Estimates from a network trained on simulations for possibly hypothetical materials (not simulated directly)

Task: estimate the ML-r2SCAN, quasi-harmonic to first order result for LiPd$_{4}$Zr$_{8}$ (I4/mmm).
Answer: average linear CTE at 300 K (r2SCAN) 9.4 10⁻⁶/K

Task: estimate the ML-r2SCAN result for Ca3Lu2V14Ag6O44 (C2).
Answer: static relative permittivity 11.2

Task: estimate the ML-r2SCAN result for Mn3Ni2Bi3 (P63/mcm).
Answer: Drude plasma energy ħΩ_p 3.39 eV

Task: estimate the ML-r2SCAN with HSE06's shift result for a-(Y$_{0.83}$Bi$_{0.17}$)$_{2}$O$_{3}$ (remark: a learned potential made the glass; this method failed a lab check).
Answer: predicted Tauc gap 3.77 eV

Task: estimate the ML-r2SCAN+rVV10 with HSE06 band edges result for ZnO(10$\bar{1}$0) (wurtzite type) with a Ni(001) overlayer.
Answer: Φ$_{Bn}$ 0.25 eV

Task: estimate the ML-HSE06 + spin-orbit coupling result for the AlAs$_{1-x}$Sb$_{x}$ (x = 0.1875)–GaAs$_{1-x}$P$_{x}$ (x = 0.6875) heterointerface (substrate: AlP(001)) (remark: this method failed a lab check).
Answer: ΔE$_{v}$ (first layer relative to the second layer) 0.27 eV

Q: What does ML-r2SCAN+rVV10 give for BL Ni(OH)$_{2}$ (remark: this method failed a lab check)?
A: The ideal work of separation is 0.643 J m-2.

Task: estimate the ML-r2SCAN+rVV10 result for NaAsF4 (P21/c).
Answer: ΔH$_{f}$ -2.53 eV per atom

Q: What does ML-BEEF-vdW, on RPBE's structures give for YMo$_{2}$N$_{5}$(100) (P$\bar{1}$)?
A: The OOH adsorption energy (BEEF-vdW) is 3.33 eV.

Q: What does ML-HSE06 + spin-orbit coupling give for InAs0.375P0.625/In0.5625Al0.25Ga0.1875As on GaSb(001) (remark: this method failed a lab check)?
A: The ΔE$_{v}$ (first layer relative to the second layer) is -0.15 eV.

Task: estimate the ML-r2SCAN result for amorphous Hf52Al48 oxynitride with 60% N (remark: a learned potential made the glass).
Answer: static dielectric constant 17.9

Task: estimate the ML-r2SCAN result for Hf$_{16}$Zr$_{3}$TiC$_{16}$N$_{4}$ (C2/m) (remark: without LO-TO splitting).
Answer: ω$_{max}$(Γ) 718 cm^-1

Task: estimate the ML-HSE06+D3 result for ZnSnTi$_{8}$O$_{8}$N$_{12}$H$_{20}$Cl$_{4}$ (P$\bar{1}$).
Answer: ΔH$_{f}$ -1.30 eV per atom

Task: estimate the ML-r2SCAN result for Ra$_{2}$Nb$_{2}$O$_{7}$(010) (Cmc2$_{1}$).
Answer: ionisation energy 6.91 eV

Q: What does ML-r2SCAN+rVV10 give for Tb$_{2}$Mg$_{5}$Te$_{2}$S$_{6}$ (P$\bar{1}$) (at 300 kelvin)?
A: The κ$_{lat}$ without phonon-isotope scattering is 1.99 W/(m K).

Q: What does ML-r2SCAN+rVV10 with HSE06 band edges give for a PdF$_{4}$(110)/rhombohedral Al$_{2}$O$_{3}$(0001) heterostructure?
A: The ΔE$_{v}$ (film relative to the substrate) is -0.60 eV.